# ML estimates for materials that may not exist

Formula, Method, Remark, n-SBH [eV]
NiSi2 on top of α-Ga2O3(0001), ML-r2SCAN with HSE06 band edges, this method failed a lab check, 0.6
Zr2Si on top of diamond(001), ML-r2SCAN with HSE06 band edges, this method failed a lab check, 4.0
SrSi on top of O-terminated diamond(111), ML-r2SCAN with HSE06 band edges, this method failed a lab check, 3.0
MoNi4 on ZnSe(001), ML-r2SCAN with HSE06 band edges, this method failed a lab check, 1.4
YSi on top of Ge(001), ML-r2SCAN with HSE06 band edges, this method failed a lab check, 0.4
CuS on top of SiGe(001), ML-r2SCAN with HSE06 band edges, this method failed a lab check, 0.6
MnSi on α-Ga2O3(11-20), ML-r2SCAN with HSE06 band edges, this method failed a lab check, 0.2
MoNi3 on top of AlN(0001), ML-r2SCAN with HSE06 band edges, this method failed a lab check, 2.7
Re2P on top of InAlP2(001), ML-r2SCAN with HSE06 band edges, this method failed a lab check, 1.1
CaPb3 on top of 6H-SiC(000-1), ML-r2SCAN with HSE06 band edges, this method failed a lab check, 2.3
IrSn on top of Si(001), ML-r2SCAN with HSE06 band edges, this method failed a lab check, 0.6
Ti2AlN on top of In2AsP(110), ML-r2SCAN with HSE06 band edges, this method failed a lab check, -0.2
Ru2P on top of O-terminated diamond(111), ML-r2SCAN with HSE06 band edges, this method failed a lab check, 3.7
ZrRh3 on top of N-terminated diamond(001), ML-r2SCAN with HSE06 band edges, this method failed a lab check, 3.3
V3Ir on top of 6H-SiC(0001), ML-r2SCAN with HSE06 band edges, this method failed a lab check, 0.9
PdPb2 on top of InAlP2(110), ML-r2SCAN with HSE06 band edges, this method failed a lab check, 1.3
SrSi on top of AlGaN2(000-1), ML-r2SCAN with HSE06 band edges, this method failed a lab check, 2.3
Gd5Si3 on Ge(110), ML-r2SCAN with HSE06 band edges, this method failed a lab check; 4f levels left out, 0.5
Ru2Si on top of 4H-SiC(000-1), ML-r2SCAN with HSE06 band edges, this method failed a lab check, 1.3
Ca5Ag3 on top of O-terminated diamond(001), ML-r2SCAN with HSE06 band edges, this method failed a lab check, 4.1
YCu2 on top of BP(001), ML-r2SCAN with HSE06 band edges, this method failed a lab check, 0.9
RuB2 on AlGaN2(000-1), ML-r2SCAN with HSE06 band edges, this method failed a lab check, 1.2
NbB on top of AlN(0001), ML-r2SCAN with HSE06 band edges, this method failed a lab check, 2.8
Tm on top of β-Ga2O3(001), ML-r2SCAN with HSE06 band edges, this method failed a lab check; 4f levels left out, -0.1
La3Sn7 on top of Si(001), ML-r2SCAN with HSE06 band edges, this method failed a lab check, 0.3
"LaB6 on top of Si(001), with segregated Ge", ML-r2SCAN with HSE06 band edges, this method failed a lab check, 0.4
VIr on top of Ge(001), ML-r2SCAN with HSE06 band edges, this method failed a lab check, 0.6
TiCr2 on top of AlGaN2(10-10), ML-r2SCAN with HSE06 band edges, this method failed a lab check, 1.5
InP3 on top of GaAs(001), ML-r2SCAN with HSE06 band edges, this method failed a lab check, 0.7
ScRh3 on top of Si(111), ML-r2SCAN with HSE06 band edges, this method failed a lab check, 0.5
CuZn on Si(111), ML-r2SCAN with HSE06 band edges, this method failed a lab check, 0.6
Pd5B2 on top of 3C-SiC(110), ML-r2SCAN with HSE06 band edges, this method failed a lab check, 0.5